Output of a DFT surrogate (not simulated directly).

We ran ML-r2SCAN+rVV10 on monolayer GeS/Mg(10-10) and found that its unrelaxed work of separation is 0.78 J/m².